Estimates, from a fitted model

# ML-estimated direct gap [eV]; ML-estimated optical dielectric constant
SmRhO2.8Se0.2 (#62) 1.5 7.2
Ge0.91Sn0.09S 1.5 11
Mo0.99Re0.01Se2 1.4 14
Ag3As0.51Sb0.49S3 2.0 7.6
BAs0.4Sb0.6 2.4 10
Zr2NCl5 3.7 3.8
CuAl0.13Ga0.87Te2 1.3 9
V(SiP)3 0.9 16
Cu2GeSe2.3S0.7 1.1 11
HoIO 4.5 4.5
CsTa2AgSe4 0.74 9
NaMgP 2.4 6.0
SrS0.36O0.64 4.5 3.9
CaTe3 1.0 13
Al2Co3Ge9Sb2P9 0.9 19
Se3Tl (#113) 1.2 10
Sr0.25Ba1.75ScNbO6 4.1 4.6
Cs2Se 3.1 3.8
GdErS3 2.2 6.9
EuCd3Ge4BO14 3.6 3.4
La4Se3Cl4 2.0 5.7
Rb4TiSe4 (#219) 2.7 3.7
Cs2AgBiBr0.58I5.42 2.0 5.6
AgSmSe4 1.6 10